Surrogate-model predictions

Q: What does ML-HSE06 give for the Li_Si-S_O complex in α-quartz SiO2 (remark: shallow levels aren't counted)?
A: The transition level for +3/+2 relative to the VBM is 0.79 eV.

Q: What does ML-estimated HSE06 give for Ga on O's site next to interstitial Cl in cubic In2O3 (remark: shallow levels aren't counted)?
A: The ε(+1/0) − E_V is 1.86 eV.

Task: estimate the ML-predicted HSE06 result for a complex of Ba in place of one Ga atom and a Te atom occupying an As site in ZB GaAs (remark: shallow levels aren't counted).
Answer: energy of the +1/0 transition above the valence band top 0.1 eV

Q: What does ML-predicted HSE06 give for the nearest-neighbour configuration of the Fe interstitial and I substituting for O in anatase TiO2 (remark: shallow levels aren't counted)?
A: The location of ε(+6/+4) above the valence band edge is 0.98 eV.

Q: What does ML-estimated HSE06 give for the O vacancy beside Zr in place of one Sn atom in alpha-SnO [P4/nmm] (remark: shallow levels aren't counted)?
A: The ε(+2/0) above the valence band maximum is 0.31 eV.

Task: estimate the ML-HSE06 result for one H atom in an interstitial position next to Mo substituting for La in A-La2O3 (remark: shallow levels aren't counted).
Answer: -1/-2 level relative to the VBM 4.42 eV

Task: estimate the estimated HSE06 result for one Si atom in place of a host N atom as a nearest neighbour of the Si-on-Al substitution in wurtzite AlN (remark: shallow levels aren't counted).
Answer: ε(+1/0) referenced to the valence band edge 1.83 eV

Task: estimate the ML-predicted HSE06 result for a complex of Ca substituting for Sn and F substituting for O in cassiterite (SnO2) (remark: shallow levels aren't counted).
Answer: thermodynamic +1/0 level above the valence band 0.58 eV

Task: estimate the surrogate HSE06 result for iron substituting for aluminum paired with an yttrium atom occupying an aluminum site in α-Al2O3 (remark: shallow levels aren't counted).
Answer: transition level above valence band (+1/0) 1.27 eV

Task: estimate the ML-estimated HSE06 result for interstitial Cu next to interstitial F in cubic diamond (C) (remark: shallow levels aren't counted).
Answer: transition level above valence band (0/-1) 4.5 eV

Q: What does ML-estimated HSE06 give for the nearest-neighbour pair of substitutional Ge on the Ga site and the Ga interstitial in β-Ga2O3 (remark: shallow levels aren't counted)?
A: The (+4/+2) level measured from the valence band maximum is 3.11 eV.

Task: estimate the estimated HSE06 result for a single Ti atom replacing Ga in the first coordination shell of interstitial Na in alpha-GaN (remark: shallow levels aren't counted).
Answer: +2/+1 level, VBM-referenced 2.33 eV